LuRh3B2 (space group P6/mmm), (21-30) surface | ML-DFT (r2SCAN) | specific surface energy 2.25 J m⁻²
InKTe4Y4(10-1) slab (space group P2/m) | ML-r2SCAN+rVV10 | specific surface energy 0.51 J m⁻²
Mg2Sc3Zr2(010) slab (space group Cmmm) | ML-DFT (r2SCAN) | specific surface energy 1.04 J m⁻²
Mn3O32P8Pb9(1-20) slab (space group P-1) | ML-r2SCAN+U | specific surface energy 0.51 J m⁻²